A fitted model's guesses for possibly hypothetical materials (not first-principles results).

With ML-r2SCAN meta-GGA, we obtain for non-crystalline Al-Si-Sc-Ti-O (cation ratio Al:Si:Sc:Ti = 35:36:17:12) (remark: a learned potential made the glass) an estimated Eg (with band tails) of 3.30 eV.